Estimates from a network trained on simulations for possibly hypothetical materials.

Q: What does ML-r2SCAN+rVV10 give for bismuth orthophosphate [P3_121, No. 152]?
A: The hole mass is 2.96 m_e.

Q: What does ML-DFT-r2SCAN give for ZnRu5Nb2Si2 [P4/mbm, No. 127]?
A: The plasma frequency is 2.47 eV.

Q: What does ML-r2SCAN with HSE06 band edges give for interstitial H in CuLuSrS3 [Cmcm, No. 63] (in the growth limit that most favours this defect) (remark: further charges may be stable)?
A: The formation energy with Fermi level in mid gap is 1.85 eV.

Q: What does ML-DFT-r2SCAN give for InHfCu2 [Fm-3m, No. 225]?
A: The bulk modulus is 138 GPa.

Task: estimate the ML-DFT-r2SCAN result for Ga4SnO8 [C2/m].
Answer: electron effective mass 0.28 m_e

Task: estimate the ML-DFT-r2SCAN result for the (11-20) surface of Sc3As2Si3 [P3m1, No. 156].
Answer: work function 4.16 eV

Task: estimate the ML-r2SCAN+rVV10 with HSE06 band edges result for a film of cubic CdS(100) on CaCd2As2(10-11).
Answer: valence offset (film less substrate) -1.60 eV

Q: What does ML-DFT-PBEsol give for RhPt2Cu [R-3m]?
A: The resistivity at 300 K is 8.1 μΩ cm.

Q: What does ML-HSEsol give for Cd4SeS3 [Pmn2_1, No. 31] (remark: without LO-TO splitting)?
A: The highest zone-center phonon is 296 cm-1.

Task: estimate the ML-r2SCAN, quasi-harmonic to first order result for iridium monoboride [P6_3/mmc, No. 194].
Answer: mean linear thermal expansion at 300 K by r2SCAN 6.5 10⁻⁶/K

Task: estimate the ML-DFT-r2SCAN result for HfAl2O5 [Cmc2_1, No. 36].
Answer: static dielectric constant 11.0

Q: What does ML-HSE06 + spin-orbit coupling give for the In0.9375Al0.0625P/In0.6875Al0.3125As heterojunction (substrate: InP(001)) (remark: this method failed a lab check)?
A: The electron barrier from the first layer into the second is -0.12 eV.

Task: estimate the ML-DFT-r2SCAN result for TiNbMoZn [P-43m].
Answer: bulk modulus 168 GPa

Task: estimate the ML-r2SCAN+rVV10 result for a-In0.48Sn0.32Al0.16Ga0.04O1.66 (remark: a learned potential made the glass).
Answer: density 6.27 g/cm³

Q: What does ML-r2SCAN+rVV10 give for a-In0.49W0.28Si0.23O2.04 (remark: a learned potential made the glass)?
A: The Young's modulus is 69 GPa.

Task: estimate the ML-r2SCAN+rVV10 result for AlAsO4(10-12) deposited on In2Ge2O7(010) (remark: this method failed a lab check).
Answer: work of separation 1.78 J/m²